These calculated values have been blurred a little, so none is exact

crystal & symmetry & system & theory & remark & result \\
\hline
Y2O3 & Ia-3 & Y-site Ti with an adjacent Y vacancy, q = -2, bixbyite & approximate r2SCAN & - & migration barrier (in all three dimensions) 2.57 eV \\
bcc Mo & - & Au(Mo) diffusing via V(Mo) & approximate r2SCAN & - & migration barrier (in all three dimensions) 1.52 eV \\
CaF2 & Fm-3m & Au migration by the interstitial mechanism, fluorite-type, charge -1 & approximate HSE06 & In r2SCAN a form with the displaced host atom further from the guest, or the host further rearranged, lies up to 0.6 eV below the lowest compact form; The lowest form's or the saddle's largest moves, in the smaller cell and then in HSE06, add up to over 0.8 Å, so HSE06's value is less sure & migration enthalpy (within the (1 1 1) plane) 0.45 eV \\
zinc-blende BAs & - & interstitial Sn atoms carrying total charge 0 & approximate r2SCAN & - & migration energy (in all three dimensions) 2.86 eV \\
GeO2 & P42/mnm & Cl migration by the vacancy mechanism, rutile, on O's site, paired with a vacancy of O, charge +3 & approximate r2SCAN & The guest and the vacancy have formal charges of one sign, so they may repel, and be kept together only by the definition & migration barrier (in all three dimensions) 1.74 eV \\
SiC & F-43m & substitutional Ga on the Si sublattice diffusing with a Si vacancy, q = -2, 3C, unpaired electrons: 3 & approximate HSE06 & The lowest form has the vacancy as far from the guest as the definition allows, so they may repel, and be kept together only by the definition; If the spin changes on the way, to 1 unpaired electrons, the barrier in r2SCAN could be as low as 3.69 eV; If the spin changes on the way, to 1 unpaired electrons, the barrier in HSE06 could be as low as 3.60 eV & hopping barrier for long-range diffusion (in all three dimensions) 3.81 eV \\
YOF & R-3m & B migration by the interstitial mechanism, rhombohedral, charge +3 & approximate r2SCAN & In r2SCAN a form with the displaced host atom further from the guest, or the host further rearranged, lies up to 0.2 eV below the lowest compact form; In r2SCAN the search met a form with two or more host atoms on other elements' sites, 1.2 eV under the path's top & migration barrier (within the (0 0 1) plane) 1.39 eV \\
GaAs & F-43m & As-site N with an adjacent As vacancy in charge state -1, zinc-blende & approximate r2SCAN & The lowest form's or the saddle's largest moves, in the smaller cell and then in HSE06, add up to over 0.8 Å, so HSE06's value is less sure & diffusion barrier (in all three dimensions) 1.51 eV \\
monoclinic HfO2 & - & S on the O site paired with a O vacancy in the 0 charge state & approximate HSE06 & - & migration barrier (within the (1 0 0) plane) 3.18 eV \\
Cu2O & - & interstitially diffusing Pd carrying total charge 0, cuprite & approximate r2SCAN & - & activation energy for migration (in all three dimensions) 0.15 eV \\
SnO2 & P42/mnm & Hf on Sn moving with a neighbouring V_Sn [-4], rutile & approximate r2SCAN & r2SCAN's barrier changed by -0.36 eV from the smaller supercell to the larger, so it may not be converged in the cell's size & migration barrier (along [0 0 1]) 3.44 eV \\
GaN & P63mc & +1 state of Co interstitial, wurtzite, unpaired electrons: 2 & approximate r2SCAN & - & migration enthalpy (within the (0 0 1) plane) 0.93 eV \\
bulk 2H-WS$_2$ & P6$_3$/mmc, No. 194 & vanadium diffusing interstitially, 2+ charge state, unpaired electrons: 3 & approximate r2SCAN & r2SCAN's barrier changed by -0.15 eV from the smaller supercell to the larger, so it may not be converged in the cell's size & migration energy for two-dimensional diffusion in the (0 0 1) plane 1.67 eV \\
Si2N2O & Cmc21 & Al migration by the interstitial mechanism, orthorhombic, charge +1 & approximate HSE06 & - & activation energy for migration (along [0 0 1]) 0.28 eV \\
ZnO & P63mc & interstitially diffusing As, q = +3, wurtzite & approximate r2SCAN & In r2SCAN a form with the displaced host atom further from the guest, or the host further rearranged, lies up to 0.4 eV below the lowest compact form & diffusion barrier (within the (0 0 1) plane) 0.41 eV \\
InGaAs2 & P-4m2 & N on the As site paired with a As vacancy [+1], ordered zinc-blende & approximate r2SCAN & - & migration energy (along [1 0 0]) 2.46 eV \\
Ge & - & He(i)^0, diamond-cubic & approximate r2SCAN & - & diffusion barrier (in all three dimensions) 0.93 eV \\
BeO & P63mc & S_O-V_O pair in the 0 charge state, wurtzite & approximate HSE06 & At the highest saddle the closed shell isn't the lowest electronic state & kinetic barrier to long-range diffusion (within the (0 0 1) plane) 5.62 eV \\
AlAs & F-43m & vacancy-mediated phosphorus diffusion, zinc-blende, on As's site, paired with a vacancy of As, charge +1 & approximate HSE06 & The lowest form's or the saddle's largest moves, in the smaller cell and then in HSE06, add up to over 0.8 Å, so HSE06's value is less sure & activation energy for migration (in all three dimensions) 3.14 eV \\